Properties predicted by machine learning for real and hypothetical materials:

[ML-r2SCAN+rVV10] P63/mmc Mg(0001) on R-3m KDyS2(10-14) (remark: this method failed a lab check): work of separation = 0.5 J/m²
[ML-DFT-r2SCAN] Sc5IrRu4 (space group P4/mmm, #123): shear modulus = 66 GPa